None of the values below was calculated or measured; each is a machine-learned estimate of what the named method would yield. Some random noise has been added.

Property: relaxed work of separation; system: Pb(111) on AlF3(01-12) with 1.0e15 atoms/cm² of P between them (remark: this method failed a lab check: a work of adhesion's change between two substrates); estimated r2SCAN+rVV10 value: 0.2 J/m².
Density functional theory with estimated r2SCAN+rVV10 puts the separation energy per unit area (after relaxation, impurity kept on the side that minimizes the energy) for AlF3(01-12) coated with TiN(001), with 6.2e14 atoms/cm² of F at the boundary (remark: this method failed a lab check: a work of adhesion's change between two substrates) at about 0.8 J/m².
Q: What is the estimated r²SCAN relaxed separation energy per unit area for the Cu(001)/CaF2(111) interface after the addition of a sheet density of 3.9e14 B atoms per cm² (remark: not checked against measurements)? A: about 0.60 J/m².
We consider the Ca(001)-on-ReB2(11-20) interface carrying 0.38 ML of F (remark: not checked against measurements), for which the estimated r²SCAN separation energy per unit area (after relaxation, impurity kept on the side that minimizes the energy) is 2.33 J/m².
The short answer is that the estimated r2SCAN+rVV10 work of separation for NbN(110) coated with Cr(110), with 8.3e14 N atoms per square centimetre at the boundary (remark: this method has passed no lab check, and failed one on pairs that react) is 2.87 J/m².
The relaxed work of separation (cost per unit area of detaching the film, with the impurity on the more favourable face) that estimated r2SCAN+rVV10 assigns to Sb(0001) on C54-type TiSi2(111) with an amount of F equivalent to 1.29 ML trapped beneath the film (remark: this method has passed no lab check, and failed one on pairs that react) is 0.51 J/m².
Based on estimated r²SCAN, the work of adhesion (energy per area to part the interface into relaxed surfaces, leaving the impurity where the energy is lower) for In(101)/β-gallia-type Al2O3(100) with 8.4e14 atoms/cm² of P between film and substrate (remark: not checked against measurements) is estimated at 0.1 J/m².
The estimated r2SCAN+rVV10 data give the work of separation for a film of Mo(110) on ScPO4(100) with 2.6 Zr atoms per square nanometre at the interface (remark: this method failed a lab check: a work of adhesion's change between two substrates) as 1.1 J/m².
With exchange and correlation described by estimated r²SCAN, the relaxed film-substrate work of separation for a film of W(110) on NbB(010) with 12.0 atoms of S per square nanometre at the interface (remark: not checked against measurements) is about 1.92 J/m².
